{"compound": "GaBiPb2Se5", "space_group": "Pnma, orthorhombic", "system": "neutral bismuth vacancy, under bismuth-rich conditions", "method": "ML-r²SCAN+rVV10", "defect formation energy [eV]": 2.77}
{"compound": "non-crystalline zirconium bismuth germanium oxide (Bi/(Zr+Bi+Ge) = 0.28, Ge/(Zr+Bi+Ge) = 0.05)", "method": "ML-r²SCAN with HSE06's shift", "remark": "a learned potential made the glass; this method failed a lab check", "predicted Tauc gap [eV]": 4.02}
{"compound": "Cr3Fe5Ni3MgO16", "space_group": "R3m, rhombohedral", "method": "ML-HSE06 hybrid DFT", "predicted band gap [eV]": 2.60}
{"compound": "RbSeF5", "space_group": "Pnma, orthorhombic", "method": "ML-r2SCAN meta-GGA", "electronic permittivity by r2SCAN": 2.11}
{"compound": "Hf4Pb3O12 (510) surface", "space_group": "Cmc21, orthorhombic", "method": "ML-r²SCAN+rVV10", "surface energy [J/m2]": 1.18}
{"compound": "non-crystalline lutetium bismuth lead oxide (Bi/(Lu+Bi+Pb) = 0.29, Pb/(Lu+Bi+Pb) = 0.22)", "method": "ML-r2SCAN meta-GGA", "remark": "a learned potential made the glass", "static dielectric constant": 18.9}
{"compound": "amorphous Ge50Zn36Ga8Si6 oxide", "method": "ML-r²SCAN+rVV10", "remark": "a learned potential made the glass", "density [g/cm³]": 4.59}
{"compound": "Nd2TeO6", "space_group": "P212121, orthorhombic", "method": "ML-r2SCAN meta-GGA", "hole mass [m_e]": 12.3}
{"compound": "LaLuO3/LaScO3 heterostructure (substrate: KNbO3(001))", "method": "an ML model of a dielectric-dependent hybrid+SOC", "remark": "this method failed a lab check", "electron barrier from the first layer into the second [eV]": -0.78}
{"compound": "ZnSe", "space_group": "F-43m", "system": "Zn migration by the vacancy mechanism, charge: 2, path: the easiest", "method": "ML-HSE06 on a learned potential's paths", "migration barrier [eV]": 1.22}
{"compound": "Ga6Cd4Mg2YNaTe17 (10-2) surface", "space_group": "Pm, monoclinic", "method": "ML-r²SCAN+rVV10", "ionization energy [eV]": 5.35}
{"compound": "a-SiO2 covered by Cu3Co", "method": "ML-r2SCAN meta-GGA", "remark": "a learned potential made the glass", "unrelaxed work of separation [J/m²]": 0.50}
{"compound": "P21/c BaO2H2(001) on Fm-3m Ba2MgWO6(110)", "method": "ML-r²SCAN+rVV10 with HSE06 band edges", "valence offset (film less substrate) [eV]": -0.17}
{"compound": "YRbCs2H6 (110) surface", "space_group": "Fm-3m, cubic", "method": "ML-r2SCAN meta-GGA", "ionization energy [eV]": 4.68}
{"compound": "Nb3Te4(10-10) on top of MoSe2(0001)", "method": "ML-r²SCAN+rVV10 with HSE06 band edges", "remark": "this method failed a lab check", "electron barrier [eV]": 0.46}
{"compound": "CuYInO4", "space_group": "P2/m", "method": "ML-HSE06+D3", "energy of formation [eV/atom]": -2.14}